# Output of a DFT surrogate for possibly hypothetical materials (not simulated directly)

Compound	Symmetry	Method	Below-bandgap Fresnel reflectance
ZnGa2Cu2SnPoS6	P-1	ML-r²SCAN	0.243
CaLaAgSe2S	P3m1	ML-HSE06	0.178
Ho3Nb3Al5In3O21	Pnma	ML-r²SCAN	0.126
K2Zn3F8	C2/m	ML-r2SCAN and HSE06	0.0296
zirconium oxycarbonate	P21/m	ML-r²SCAN	0.094
CaSiP2	I4/m	ML-r²SCAN	0.235
Ba6P3N	R-3	ML-HSE06	0.186
RbSn(HCO2)3	P3m1	ML-HSE06	0.0564
RbClO2F2	Pca21	ML-HSE06	0.0382
Ba3Gd2In2Pb3O12	C2/m	ML-r2SCAN+U and HSE06	0.134
Cu2CdSiTe4	I-42m	ML-HSE06	0.250
BaGdAgO3	P21/m	ML-r²SCAN	0.121
cesium calcium tribromide	Pnma	ML-r2SCAN and r2SCAN+rVV10	0.0676
MgAl2TeO3	P1	ML-HSE06	0.105
Cr2Bi3Cl3O2	Aem2	ML-HSE06	0.218
Ca3TeC3	Fmm2	ML-r²SCAN	0.178
Sr2LaSbO6	R-3	ML-r²SCAN	0.102
YAgS2	P-421m	ML-HSE06	0.188
Pb3MnO6S2	P3m1	ML-HSE06	0.166
PbGaF5	I4/m	ML-HSE06	0.0551
InScO2S	Pm	ML-r²SCAN	0.149
Cr4Hf3O10	Cmce	ML-HSE06	0.136
Bi2(SO4)(PdO3)2	C2/c	ML-HSE06	0.160
HgBi2O3F	P21/m	ML-HSE06	0.161